Estimates, from a fitted model

For each compound: ML-estimated forbidden gap [electron volts]; ML-estimated Debye temperature θ_D [K]; ML-estimated rigidity modulus [GPa]; ML-estimated static dielectric constant; ML-estimated total thermal conductivity [W m⁻¹ K⁻¹]
Cu₂ZnSn₀.₅Ge₀.₅Se₄ is 1.14, 250, 26.5, 12.1, 2.5
WO₂.₇F₀.₃ is 3.31, 360, 68, 55, 4.9
Ba₀.₉Mg₀.₁S is 3.56, 240, 25.6, 12.4, 1.9
SnZr₀.₂Ti₀.₈Se₃ is 0.69, 200, 18.9, 53, 0.79
Ca2TaN3 is 2.73, 390, 55, 17.3, 4.8
Mn₃CoNbO₇ is 2.24, 460, 54, 17.6, 2.0
In₀.₉₄Al₀.₀₆Se is 1.35, 180, 15.1, 10.5, 4.0
Bi₁₃Br₃Se₁₇ is 0.71, 160, 16.9, 77, 0.59
Ga₀.₃In₀.₇V₄Se₈ is 0.17, 270, 34.0, 16.9, 1.7
GeSiS₃ is 2.71, 250, 14.0, 9.4, 2.6
monoclinic NaScI₄O₁₂ [C2, #5] is 4.38, 250, 19.8, 11.5, 1.1
CsSnCl₀.₂₇Br₂.₇₃ is 1.85, 140, 8.5, 28.1, 0.46
LaSb₀.₂₅Ta₀.₇₅O₄ is 4.18, 390, 61, 24.6, 2.0
AgB₃Ta₂S₁₀ is 1.68, 240, 19.2, 12.4, 1.8
KSb(AsO₄)₂ is 3.88, 320, 25.1, 8.1, 4.2
Ba₄Ru₃SnO₁₂ is 0.50, 350, 45.6, 36.5, 1.5
Sn0.2Te0.23Eu0.8Se0.77 is 1.45, 210, 25.7, 17.9, 1.0
Li₀.₈₅Na₀.₁₅F is 12.09, 640, 41.7, 8.1, 6.2
Mg4Y6SeO12 is 4.85, 510, 67, 12.3, 3.9
Nd0.85Pr0.15SiBO5 is 6.93, 550, 70, 10.2, 2.9
K₂RbSe₆As₃ is 1.84, 150, 8.4, 11.6, 0.8
CrSb₀.₉Bi₀.₁O₄ is 2.51, 570, 106, 13.2, 8
Si₂.₇₉Sn₀.₂₁N₄ is 4.69, 860, 116, 8.8, 23
La₀.₉₄Ce₀.₀₆P₃O₉ is 7.85, 410, 30.0, 6.9, 3.1
InSb0.94Bi0.06 is 0.15, 200, 21.4, 18.2, 5.5
Te₂P₂CO₂F₂ is 3.08, 150, 6.4, 6.2, 1.7
Cu(SO)₂ is 2.33, 350, 24.5, 8.4, 2.4
Rb₃NaCr₂Ru₂O₁₂ is 1.09, 270, 17.6, 8.8, 1.7
Tb₁₂Sc₄SiTe₉S₁₅ is 1.32, 240, 29.8, 18.1, 1.2
Mg₅B₃Se₉F is 2.84, 250, 17.4, 8.7, 1.7
SnZr0.64Ti0.36S3 is 1.14, 250, 20.5, 39.9, 1.0
Gd₂Ti₂Te₂O₅ is 0.50, 270, 34.8, 30.5, 2.2